These calculated values have been blurred a little, so none is exact.

The approximate r2SCAN value of the upper bound on the migration barrier (in all three dimensions) for Au hopping between interstitial positions in θ-Al₂O₃ (1- charge state) (remark: In r2SCAN a form with the displaced host atom further from the guest, or the host further rearranged, lies up to 0.5 eV below the lowest compact form) is 3.29 eV.
Entry for K hopping between interstitial positions in rhombohedral YOF (1+ charge state): approximate r2SCAN upper bound on the migration barrier (in all three dimensions) = about 3.57 eV.
Here the upper bound on the migration barrier (in all three dimensions) for Ni hopping between interstitial positions in β-Ga₂O₃ (1+ charge state, unpaired electrons: 1) is given by approximate r2SCAN as 1.48 eV.
In approximate r2SCAN, the upper bound on the migration barrier (in all three dimensions) associated with Mg hopping between interstitial positions in polar orthorhombic HfO₂ (2+ charge state) is about 3.5 eV.
Result for Ga hopping between interstitial positions in zircon-type HfSiO₄ (3+ charge state), approximate r2SCAN level, upper bound on the migration barrier (in all three dimensions): about 1.66 eV.
Method: approximate r2SCAN; property: upper bound on the migration barrier (in all three dimensions); structure: F hopping between interstitial positions in ordered ferroelectric Hf₀.₅Zr₀.₅O₂ (1- charge state); value: 2.7 eV.
Our approximate r2SCAN estimate of the upper bound on the migration barrier (in all three dimensions) for Mo hopping between interstitial positions in corundum Al₂O₃ (3+ charge state, unpaired electrons: 3) (remark: 1 of the search's elastic bands or relaxations gave no result, which could hide a lower path) is about 4.10 eV.
Checked the approximate r2SCAN upper bound on the migration barrier (in all three dimensions) for Mg migration by the vacancy mechanism in YOF (R-3m, rhombohedral, on Y's site, paired with a vacancy of Y, charge -4) (remark: 1 of the search's elastic bands or relaxations gave no result, which could hide a lower path; The guest and the vacancy have formal charges of one sign, so they may repel, and be kept together only by the definition) and got 3.40 eV.
Note that the approximate r2SCAN upper bound on the migration barrier (in all three dimensions) for C migration by the interstitial mechanism in HfO2 (P21/c, monoclinic, charge -2) is about 2.13 eV.
Note that the approximate r2SCAN upper bound on the migration barrier (in all three dimensions) for Mn hopping between interstitial positions in monoclinic ZrO₂ (3+ charge state, unpaired electrons: 4) is about 2.67 eV.
For vacancy-mediated Au diffusion on the Ta sublattice in WC-type TaN, the upper bound on the migration barrier (in all three dimensions) expected from approximate r2SCAN is 4.0 eV.
For reference, the approximate r2SCAN upper bound on the migration barrier (in all three dimensions) for La hopping between interstitial positions in β-Ga₂O₃ (3+ charge state) (remark: r2SCAN's barrier changed by +0.32 eV from the smaller supercell to the larger, so it may not be converged in the cell's size; In r2SCAN a form with the displaced host atom further from the guest, or the host further rearranged, lies up to 0.8 eV below the lowest compact form; The r2SCAN search in 90 sites also met a path whose top is at only about 1.1 eV) is 2.60 eV.
Note that the approximate r2SCAN upper bound on the migration barrier (within the (0 0 1) plane) for vacancy-mediated N diffusion on the As sublattice in ordered zinc-blende In₀.₅Ga₀.₅As (1+ charge state) is 3.3 eV.
The approximate r2SCAN data give the upper bound on the migration barrier (in all three dimensions) for Mg hopping between interstitial positions in monoclinic HfO₂ (2+ charge state) as 2.3 eV.
